Calculated results with some random noise added

β-Ga2O3, nearest-neighbor pair of an O_i interstitial and an O interstitial by approximate HSE06 (remark: O_i–O_i(-4) may not be converged) -> binding energy of the complex formed via O_i(-2) + O_i(-2) → O_i–O_i(-4) -0.13 eV
sapphire (Al2O3), Ge_Al-Si_Al complex by approximate HSE06 -> complex binding energy, Ge_Al(-1) + Si_Al(-1) → Ge_Al–Si_Al(-2) 1.45 eV
4H-SiC, As atom occupying a Si site paired with C at a Si site by approximate HSE06 -> binding energy, neutral complex from neutral partners 0.36 eV
monoclinic HfO2, nearest-neighbour configuration of substitutional Nb on the Hf site and the La_Hf substitutional defect by approximate HSE06 -> binding energy associated with La_Hf(-1) + Nb_Hf(+1) → La_Hf–Nb_Hf(0) 0.79 eV
monoclinic ZrO2 (P21/c), nearest-neighbor pair of interstitial O and Hf substituting for Zr by approximate HSE06 -> binding energy (positive if they attract) (Hf_Zr(0) + O_i(+2) → Hf_Zr–O_i(+2)) -0.17 eV